These calculated values have been blurred a little, so none is exact

formula & symmetry & case & method & ε(+1/0) referenced to the valence band edge [eV] \\
\hline
o-HfO2 & Pca21 & Al-on-Hf substitution in the first coordination shell of substitutional Ta on the Hf site & approximate HSE06 & 1.43 \\